Within ML-r2SCAN+rVV10, cubic CdSe(110)/Na$_2$Se$_3$(100) (Cmc2$_1$) (remark: this method failed a lab check) is found to have an ideal work of separation of 0.49 J m-2.
Within ML-r2SCAN+rVV10, R-3 Ba2BiSbO6(10-14) on P3221 SiO2(10-11), fit 2 (remark: this method failed a lab check) is found to have an ideal work of separation of 2.65 J m-2.